# ML estimates for known or invented materials (not simulated directly)

- Ba$_6$NiPdAu$_2$ in R3: ML-DFT-r2SCAN shear elastic modulus 8.6 GPa
- TlNbO$_4$ in Cc: ML-DFT-r2SCAN enthalpy of formation -1.98 eV/atom
- LiFeSiO$_4$ in C222$_1$: ML-DFT-r2SCAN (remark: without LO-TO splitting) ω$_{max}$(Γ) 1015 cm-1
- Ca$_3$In$_2$P$_4$ in C2/c, In-on-Ca antisite defect: ML-DD-RSH-CAM (remark: further charges may be stable) (0/−) CTL above the VBM 0.91 eV
- BaSr$_7$GeBi$_5$ in P2$_1$3: ML-DFT-r2SCAN ρ(300 K) 165 μΩ-cm
- AlTl$_7$Ga$_{14}$Sb$_{22}$ in Cc: ML-r2SCAN+rVV10 average lattice thermal conductivity κ$_L$ at 300 K without isotope scattering (Boltzmann transport equation, r2SCAN) 2.82 W/mK
- LiYTeS in R-3: ML-DFT-r2SCAN (remark: without LO-TO splitting) ω$_{max}$(Γ) 325 cm-1
- CrTa$_2$AsTe$_3$ in P2$_1$/m: ML-DFT-r2SCAN bulk modulus K 62 GPa
- amorphous ZrO$_2$ covered by TiY: ML-DFT-r2SCAN (remark: a learned potential made the glass) work of separation W$_{sep}$ without relaxation 4.59 J m⁻²
- glassy Ca$_6$Fe$_{76}$Si$_{14}$Zr$_4$: ML-DFT-r2SCAN (remark: a learned potential made the glass) formation energy per atom (E$_{form}$) -0.02 eV/atom
- As$_7$Ge$_{13}$Si$_{21}$Te$_{59}$ glass: ML-r2SCAN+D3 (remark: a learned potential made the glass) formation energy per atom (ΔE$_f$) 0.05 eV/atom
- Sr3GaTi2O9 in P-3m1: ML-DFT-r2SCAN estimated electronic band gap 0.00 eV
- PdPt$_3$Ti$_5$ in I4mm: ML-DFT-PBEsol ρ(300 K) 33.9 μΩ-cm
- amorphous Y0.8Pr0.2O1.5 on InGaAs2: ML-r2SCAN with hybrid band edges (remark: a learned potential made the glass; this method failed a lab check; 4f levels left out) electron tunneling barrier 2.54 eV
- I4/mcm Ta2B(001) on I-4 Ni3P(110): ML-r2SCAN+rVV10 (remark: this method failed a lab check) work of separation W$_{sep}$ 4.58 J m⁻²
- Zn$_2$Be$_2$TeSe$_3$ in P2$_1$3: ML-r2SCAN and r2SCAN+rVV10 ε$_{inf}$ 6.49